Estimates for ideal, clean interfaces

With estimated r²SCAN+rVV10, we obtain for Pnma PtSi (100) covered by Cmc21 WP2 (010) a work of separation of 2.24 J/m².

With estimated r²SCAN+rVV10, we obtain for Pm-3m TbZn (111) covered by P63/mmc Ti2GaN (0001) a work of separation of 3.33 J/m².

With estimated r²SCAN+rVV10, we obtain for I4/mmm Ca4Sb2O (001) covered by Pbcn AlTaO4 (010) a work of separation of 1.5 J/m².

With estimated r²SCAN+rVV10, we obtain for P4/mmm TaRu(110) on Pm-3m LaCd(110) a work of separation of 2.85 J/m².

With estimated r²SCAN+rVV10, we obtain for C2/m Ni3Sn4 (20-1) covered by P6/mmm ScB2 (0001) a work of separation of 3.27 J/m².

With estimated r²SCAN+rVV10, we obtain for Pm-3m HoMg (110) covered by P6/mmm ThNi2 (10-11) a work of separation of 2.5 J/m².

With estimated r²SCAN+rVV10, we obtain for Ca (001)/VSi-terminated V3Si (001) (remark: this method has passed no lab check, and failed one on pairs that react) a work of separation of 2.29 J/m².

Calculations on R3m RbIO3 (11-20) covered by P6/mmm CoSn (0001) with estimated r²SCAN+rVV10 (remark: this method failed a lab check: work of separation) yield a work of separation of 0.82 J/m².

Calculations on Zr (0001)/TaB (111) with estimated r²SCAN+rVV10 (remark: this method has passed no lab check, and failed one on pairs that react) yield a work of separation of 4.72 J/m².

With estimated r²SCAN+rVV10, we obtain for Pnna BiNbO4 (110) covered by Pnma Cr3C (010) (remark: this method failed a lab check: work of separation) a work of separation of 3.71 J/m².

Calculations on P4/nmm Ta2Se (001) covered by R-3m PtCoO2 (0001) with estimated r²SCAN+rVV10 yield a work of separation of 2.63 J/m².

With estimated r²SCAN+rVV10, we obtain for Pa-3 PdAs2 (111) covered by Fddd TiSi2 (010) a work of separation of 2.63 J/m².

With estimated r²SCAN+rVV10, we obtain for P6/mmm LaZn5 (0001) covered by P6/mmm ThNi2 (10-10) a work of separation of 3.71 J/m².

With estimated r²SCAN+rVV10, we obtain for I4/mcm Ta2B (101) covered by Pm-3m Fe4N (100) a work of separation of 4.99 J/m².

Calculations on CuPd(110) on Ta-ended Ta2B(001) (CuAl2 structure) with estimated r²SCAN+rVV10 (remark: this method has passed no lab check, and failed one on pairs that react) yield a work of separation of 4.68 J/m².

Calculations on P63/mmc Cr2AlC(0001) on Pm-3m RbCaF3(100) with estimated r²SCAN+rVV10 (remark: this method failed a lab check: work of separation) yield a work of separation of 0.62 J/m².